Machine-learning estimates, not calculations

{"compound": "cubic C (carbon)", "space_group": "Fd-3m, No. 227", "system": "diffusion of C-site Bi via C vacancies, diamond-cubic, neutral", "method": "ML-estimated r2SCAN", "migration barrier [eV]": 10.29}
{"compound": "Si (silicon)", "system": "Ta_i migration, +2 charge state", "method": "estimated r2SCAN", "migration barrier [eV]": 2.36}
{"compound": "CdTe (cadmium telluride)", "system": "P_i migration, +1 charge state", "method": "ML-estimated HSE06", "migration barrier [eV]": 0.67}
{"compound": "cubic ordered Si0.5Ge0.5", "space_group": "F-43m, No. 216", "system": "Ru_i migration, ordered zinc-blende, +2 charge state", "method": "estimated HSE06", "migration barrier [eV]": 1.4}
{"compound": "hexagonal SiC (silicon carbide)", "space_group": "P63mc, No. 186", "system": "interstitial vanadium diffusion, 4H, neutral", "method": "ML-predicted r2SCAN", "migration barrier [eV]": 2.8}
{"compound": "tetragonal ZrSiO4 (zirconium silicate)", "space_group": "I41/amd, No. 141", "system": "Ag_i migration, zircon-type, +2 charge state", "method": "surrogate r2SCAN", "migration barrier [eV]": 0.26}
{"compound": "GaN", "space_group": "P63mc", "system": "Co migration by the interstitial mechanism, wurtzite, charge +3", "method": "estimated r2SCAN", "migration barrier [eV]": 1.98}
{"compound": "AlAs (aluminum arsenide)", "system": "diffusion of Al-site Si via Al vacancies, -2 charge state", "method": "ML-HSE06", "migration barrier [eV]": 2.47}